Learned estimates of DFT results for real and hypothetical materials (not calculations).

When C6H5Cl2NaO4S (P21/c) is calculated with ML-r2SCAN+rVV10, the predicted energy gap is 4.0 eV. We ran ML-r2SCAN with HSE06 band edges on Ca on Ta's site in Ta2Pt3Se8 (Pbam) (in the growth that favours it most) (remark: further charges may be stable) and found that its defect formation energy E^f for a mid-gap Fermi level is 2.8 eV. When a ZnCdSe (Zn content 25%)/In₀.₈₇₅Ga₀.₁₂₅As₀.₉₃₇₅P₀.₀₆₂₅ heterostructure, pseudomorphic on InP(001) is calculated with ML-HSE06+SOC (remark: this method failed a lab check), the valence band step from In₀.₈₇₅Ga₀.₁₂₅As₀.₉₃₇₅P₀.₀₆₂₅ to Zn₀.₂₅Cd₀.₇₅Se is -0.8 eV. We ran ML-DFT-r2SCAN on the (10-12) surface of LaPd2As2 (P-3m1) and found that its electron work function is 4.0 eV. We ran ML-r2SCAN+rVV10 on hexagonal CdS(101̄0) grown on hexagonal CdSe(112̄0) (remark: this method failed a lab check) and found that its ideal work of separation (W_sep) is 0.5 J m⁻². We ran ML-DFT-r2SCAN on ErPt₃/ZnS(001) and found that its interfacial energy is 0.4 J m⁻². When Ru₆SmBa₂ (Cm) is calculated with ML-DFT-r2SCAN, the modulus of rigidity (G) is 24 GPa. When Al0.125Ga0.875As/Cd0.625Mg0.375S on Si0.25Ge0.75(001) is calculated with ML-HSE06+SOC (remark: this method failed a lab check), the conduction band step from Al₀.₁₂₅Ga₀.₈₇₅As to Cd₀.₆₂₅Mg₀.₃₇₅S is -0.4 eV. When GaAs0.75P0.25/In0.125Ga0.875As0.8125P0.1875 on GaAs(001) is calculated with ML-HSE06+SOC (remark: this method failed a lab check), the conduction band step from GaAs₀.₇₅P₀.₂₅ to In₀.₁₂₅Ga₀.₈₇₅As₀.₈₁₂₅P₀.₁₈₇₅ is -0.2 eV. When F hopping between interstitial positions in Rb₂Ru₂Se₃O₉F₂ (P1) (ion charge: -1, path: the easiest) is calculated with ML-r2SCAN on a learned potential's paths, the migration barrier E_m is 0.5 eV. We ran an ML model of a learned potential on amorphous Ge₃₀.₈Ti₃O₆₂.₈N₃.₃ and found that its mass density is 3.3 g cm⁻³. When GaRu₅Ge₄ (P4/mmm) is calculated with ML-DFT-r2SCAN, the predicted energy gap is 0.0 eV.